* PdAu15 in P-6m2, (10-10) facet: ML-r2SCAN vacuum work function 5.2 eV
* KTl5SbI3F6 in R-3: ML-HSE06 (remark: without LO-TO splitting) maximum zone-center phonon frequency (no LO-TO splitting) 392 cm^-1
* Ni3Te2S2 in I213, (100) facet: ML-RPBE ΔE_O (RPBE) 1.6 eV
* interface between Ir(111) and B-terminated HfB2(0001) (aluminium diboride structure): ML-r2SCAN+rVV10 (remark: this method failed a lab check) ideal work of separation 4.9 J/m^2
* DyGaI3Cl in P21/c: ML-HSE06 (remark: 4f levels left out) estimated energy band gap 3.2 eV
* MnAsF6·5H2O in C2, (001) facet: ML-r2SCAN+U+rVV10 ionization potential 6.4 eV
* TiRh3/GaAs(100) Schottky junction: ML-r2SCAN with HSE06 band edges (remark: this method failed a lab check) φBn 0.6 eV
* junction between NaNbO3 and NaSb0.75Ta0.25O3 on a (001) LSAT substrate: an ML model of a dielectric-dependent hybrid+SOC (remark: this method failed a lab check) VBO (NaNbO3 − NaTa0.25Sb0.75O3) 0.6 eV